| formula | theory | density ρ [g/cm3] |
|---|---|---|
| non-crystalline Si₀.₈₉Sc₀.₀₆Ti₀.₀₅O₁.₆₈₉N₀.₁₈₈ | an ML model of a learned potential | 2.37 |
| non-crystalline Ge₂₅Si₁₁As₁₆Te₃₄Se₁₄ | an ML model of a learned potential | 4.68 |
| non-crystalline Si₁₃Ga₈Se₇₉ | an ML model of a learned potential | 3.80 |
| non-crystalline 85.7GeO₂-14.3Ta₂O₅ (mol%) | an ML model of a learned potential | 4.19 |